Estimated by a model fitted to DFT

| Crystal | Case | Theory | Remark | Result |
|---|---|---|---|---|
| zinc-blende BAs | interstitial Co atom immediately neighbouring an interstitial Cu atom | ML-estimated HSE06 | shallow levels aren't counted | position of the +2/+1 level above the VBM 0.97 eV |
| silicon | As_Si-Fe_i complex | surrogate HSE06 | shallow levels aren't counted | thermodynamic +2/+1 level above the valence band 0.29 eV |